Machine-learning estimates, not calculations

At the ML-r²SCAN+rVV10 level, Ti(0001) on BeO(11−20) (wurtzite structure) (remark: this method failed a lab check: a work of adhesion's change between two substrates) shows an interface separation energy of 1.91 J m-2.
According to ML-r²SCAN+rVV10, a Fe3O4(110)/Fe(110) junction has a work of separation per unit area of 3.23 J m-2.
At the ML-r²SCAN+rVV10 level, an AlPO4(0001)/K2Te(111) junction shows a work of separation per unit area of 1.15 J m-2.
According to ML-r²SCAN+rVV10, Pm-3m RuAl(110) on R-3c Al2O3(01-12) (remark: this method failed a lab check: work of separation) has a work of separation per unit area of 1.55 J m-2.
According to ML-r²SCAN+rVV10, V(110)/Nb-terminated aluminium diboride-structured NbB2(0001) (remark: this method has passed no lab check, and failed one on pairs that react) has an interface separation energy of 5.35 J m-2.
According to ML-r²SCAN+rVV10, Cmcm TaB(001) on P42/mnm FeGa3(111) (remark: this method failed a lab check: work of separation) has a work of separation per unit area of 3.42 J m-2.
At the ML-r²SCAN+rVV10 level, a HfRu(100)/SnO2(100) junction (remark: this method failed a lab check: work of separation) shows a work of separation per unit area of 4.98 J m-2.
At the ML-r²SCAN+rVV10 level, a ZnSe2(100)/GaSb(110) junction shows a work of separation per unit area of 0.45 J m-2.
At the ML-r²SCAN+rVV10 level, La(111)/Zr-terminated orthorhombic perovskite-structured SrZrO3(101) (remark: this method failed a lab check: a work of adhesion's change between two substrates) shows an interface separation energy of 1.71 J m-2.
According to ML-r²SCAN+rVV10, an Ir3Si(101)/Au(100) junction has a work of separation per unit area of 3.03 J m-2.
At the ML-r²SCAN+rVV10 level, P21212 Pd7Se4(110) on R-3m CsICl2(01-12) (remark: this method failed a lab check: work of separation) shows a work of separation per unit area of 0.83 J m-2.
According to ML-r²SCAN+rVV10, a Fe3O4(100)/Ni3Sn4(001) junction has a work of separation per unit area of 1.57 J m-2.
At the ML-r²SCAN+rVV10 level, P42/mnm Ti2N(110) on I4/mmm WSi2(001) shows a work of separation per unit area of 4.38 J m-2.
At the ML-r²SCAN+rVV10 level, P63/mmc GaSe(0001) on C2/c ZrMo2O8(20-1) shows a work of separation per unit area of 0.24 J m-2.
According to ML-r²SCAN+rVV10, R-3 ScCl3(0001) on R-3m Ba3P2O8(0001) has a work of separation per unit area of 0.19 J m-2.
At the ML-r²SCAN+rVV10 level, a PtSi(101)/YGa2(0001) junction shows a work of separation per unit area of 3.22 J m-2.
According to ML-r²SCAN+rVV10, an Ag(111)/Zr3O(0001) junction has a work of separation per unit area of 2.93 J m-2.
According to ML-r²SCAN+rVV10, a Ti3AlN(111)/NiSi2(111) junction has a work of separation per unit area of 3.36 J m-2.
At the ML-r²SCAN+rVV10 level, a Zr5Te4(110)/Sb(0001) junction shows a work of separation per unit area of 0.55 J m-2.
According to ML-r²SCAN+rVV10, a Sn(100)/ZrTe(11-20) junction has a work of separation per unit area of 1.25 J m-2.
At the ML-r²SCAN+rVV10 level, a FeNi(001)/Rb2Se(110) junction (remark: this method failed a lab check: work of separation) shows a work of separation per unit area of 0.82 J m-2.
According to ML-r²SCAN+rVV10, a DyH2(111)/YI3(0001) junction (remark: this method failed a lab check: work of separation) has a work of separation per unit area of 0.31 J m-2.
According to ML-r²SCAN+rVV10, a Hf2Si(001)/Nb(100) junction has a work of separation per unit area of 4.81 J m-2.
At the ML-r²SCAN+rVV10 level, I4/mcm Ta2Si(112) on Pm-3m ZrIr3(111) shows a work of separation per unit area of 5 J m-2.
According to ML-r²SCAN+rVV10, a BaSnO3(100)/YPO4(110) junction has a work of separation per unit area of 1.19 J m-2.
At the ML-r²SCAN+rVV10 level, a FeSn(10-10)/Pt(100) junction shows a work of separation per unit area of 3.58 J m-2.
According to ML-r²SCAN+rVV10, a Mo2C(101)/SrMg(110) junction has a work of separation per unit area of 2.43 J m-2.
According to ML-r²SCAN+rVV10, a SrTiN2(001)/CuInS2(101) junction has a work of separation per unit area of 0.68 J m-2.
According to ML-r²SCAN+rVV10, P4/mmm FeNi(100) on P21/m HfSe3(10-1) (remark: this method failed a lab check: work of separation) has a work of separation per unit area of 2.46 J m-2.
At the ML-r²SCAN+rVV10 level, Ba(110)/litharge-structured PbO(001) (remark: this method failed a lab check: a work of adhesion's change between two substrates) shows an interface separation energy of 0.45 J m-2.
According to ML-r²SCAN+rVV10, a NdCd(110)/TiW(110) [bcc (110)] junction has a work of separation per unit area of 2.78 J m-2.
According to ML-r²SCAN+rVV10, a Ni2Si(001)/PrMg(111) junction has a work of separation per unit area of 3.35 J m-2.